Surrogate-model predictions

* BaTi2O5(10-1)/NaCl(110): ML-predicted r²SCAN+rVV10 ideal work of separation (W_sep) 0.85 J m-2
* Ti3AlN(100)/BiSe2(100): ML-predicted r²SCAN+rVV10 (remark: this method failed a lab check: work of separation) ideal work of separation (W_sep) 2.85 J m-2
* RbDyO2(0001)/V2O5(001): ML-predicted r²SCAN+rVV10 ideal work of separation (W_sep) 0.85 J m-2
* F-43m NiMnSb(110) on I-42d MgSiAs2(101): ML-predicted r²SCAN+rVV10 (remark: this method failed a lab check: work of separation) ideal work of separation (W_sep) 1.38 J m-2
* Hf(0001) coating on Al-terminated 211 MAX-structured Ti2AlC(0001): ML-predicted r²SCAN+rVV10 (remark: this method has passed no lab check, and failed one on pairs that react) separation work 3.53 J m-2
* Co2MnGa(110)/K3OI(100): ML-predicted r²SCAN+rVV10 (remark: this method failed a lab check: work of separation) ideal work of separation (W_sep) 1.29 J m-2
* KI(110)/LaOBr(001): ML-predicted r²SCAN+rVV10 ideal work of separation (W_sep) 0.19 J m-2
* CoPt(101)/B6O(0001): ML-predicted r²SCAN+rVV10 (remark: this method failed a lab check: work of separation) ideal work of separation (W_sep) 3.72 J m-2